ML estimates (not simulated directly):

Compound & Space group & System & Method & Remark & Result \\
\hline
a-Co–Nb–B (85 at.% Co, 7 at.% Nb and 8 at.% B) & - & - & ML-DFT (r2SCAN) & a learned potential made the glass & formation energy 0.08 eV atom⁻¹ \\
B$_2$Ba$_2$HgO$_6$(010) slab & P2$_1$/c, monoclinic & - & ML-DFT (r2SCAN) & - & H adsorption energy (r2SCAN) 0.13 eV \\
KO$_{13}$Sb$_5$ & Pbcm, orthorhombic & - & ML-DFT (r2SCAN) & - & hole mass 6.8 m_0 \\
Hf7InNiMo3C8 & Fmm2 & - & ML-DFT (r2SCAN) & - & free-carrier plasma frequency 2.41 eV \\
Pnma K2SO4(001) on Pnma MgB4(100) & - & - & ML-r2SCAN+rVV10 & this method failed a lab check & work of separation per unit area 0.66 J/m² \\
Sc4MnNb4 & Cmmm & - & ML-DFT (r2SCAN) & - & bulk elastic modulus 85 GPa \\
N$_2$NaP(101) slab & I$\bar{4}$2d, tetragonal & - & ML-DFT (r2SCAN) & - & VBM depth below vacuum 3.91 eV \\
Ca24RhRu5O36 & P-3 & V on Rh's site & an ML model of the study of a defect (r2SCAN, against HSE06's band edges) & further charges may be stable & defect formation energy at mid-gap under the most favorable growth conditions 0.63 eV \\